Surrogate-model predictions

crystal & method & remark & interfacial work of separation [J m⁻²] \\
\hline
Fd-3m ZrMo2(111) on R-3m La2GeI2(0001) & estimated r²SCAN+rVV10 & this method failed a lab check: work of separation & 0.83 \\
TiRe(110) (Pm$\bar{3}$m) on a Cu$_{2}$CdSiTe$_{4}$(110) (I$\bar{4}$2m) substrate & estimated r²SCAN+rVV10 & this method failed a lab check: work of separation & 2.29 \\
P-6m2 WC(11-20) on P63/mmc Lu(0001) & estimated r²SCAN+rVV10 & - & 4.07 \\
Hg$_{3}$S$_{2}$Cl$_{2}$(100) (I2$_{1}$3) on a CuInTe$_{2}$(001) (I$\bar{4}$2d) substrate & estimated r²SCAN+rVV10 & - & 0.91 \\